ML-r2SCAN gives Co3Au12Zn (P4/mmm) a highest plasma frequency of 4.9 eV.
ML-r2SCAN+rVV10 gives monoclinic Sn₄AgSe₇ (Cm, monoclinic) a highest plasma frequency of 2.7 eV.
ML-r2SCAN predicts that orthorhombic Y₂NiRe (Amm2, orthorhombic) has a highest plasma frequency of 3.7 eV.
ML-r2SCAN predicts that ZrTa2N3 (Immm) has a highest plasma frequency of 8.9 eV.
ML-r2SCAN gives tetragonal La₂FeAg₃Sn₄ (P4̄m2, tetragonal) a highest plasma frequency of 3.2 eV.
ML-r2SCAN gives TaNb3Ge2 (I-4) a highest plasma frequency of 2.1 eV.
ML-r2SCAN gives Hf4Cu3Ga (Cmcm) a highest plasma frequency of 3.6 eV.
ML-r2SCAN predicts that tetragonal LaLu₂InN (P4/mmm, tetragonal) has a highest plasma frequency of 3.3 eV.
ML-r2SCAN predicts that tetragonal Y₃CPd₂ (P4/mmm, tetragonal) has a highest plasma frequency of 4.7 eV.
ML-r2SCAN predicts that orthorhombic Au₈Ir₂Ag (Cmmm, orthorhombic) has a highest plasma frequency of 5.0 eV.
ML-r2SCAN gives orthorhombic Ru₆Cu₅Sb (Cmmm, orthorhombic) a highest plasma frequency of 4.9 eV.
ML-r2SCAN gives monoclinic Zr₂Sc₅NbGa₂Sn₂ (C2/m, monoclinic) a highest plasma frequency of 2.2 eV.
ML-r2SCAN predicts that tetragonal SrPd₄As₂ (P4/mmm, tetragonal) has a highest plasma frequency of 4.4 eV.
ML-r2SCAN+rVV10 gives triclinic RaSr₃Bi₂As₈Cl (P1, triclinic) a highest plasma frequency of 2.6 eV.
ML-r2SCAN gives orthorhombic Sc₃Ti₄Al₂InRh₁₄ (Cmmm, orthorhombic) a highest plasma frequency of 3.2 eV.
ML-r2SCAN predicts that orthorhombic Sr₆ZnAg₅ (Cmmm, orthorhombic) has a highest plasma frequency of 4.9 eV.
ML-r2SCAN predicts that rhombohedral YNb₂Al₂₄ (R3m, rhombohedral) has a highest plasma frequency of 3.2 eV.
ML-r2SCAN gives tetragonal Sc₅InGe₄ (P4/mmm, tetragonal) a highest plasma frequency of 4.0 eV.
ML-r2SCAN gives triclinic YTa₂Ga₈ (P1̄, triclinic) a highest plasma frequency of 3.5 eV.
ML-r2SCAN predicts that rhombohedral BaPd₆Al₁₂ (R3̄m, rhombohedral) has a highest plasma frequency of 2.5 eV.
ML-r2SCAN gives monoclinic Sc₃Ni₂Zn₄ (C2/m, monoclinic) a highest plasma frequency of 4.6 eV.
ML-r2SCAN predicts that orthorhombic Ba₈Nb₇P₂Pd₇ (Cmcm, orthorhombic) has a highest plasma frequency of 2.2 eV.
ML-r2SCAN gives orthorhombic Y₃Ru₄Si₁₂ (Cmce, orthorhombic) a highest plasma frequency of 2.0 eV.
ML-r2SCAN gives hexagonal Ti₆FeSi₂ (P6̄2m, hexagonal) a highest plasma frequency of 3.8 eV.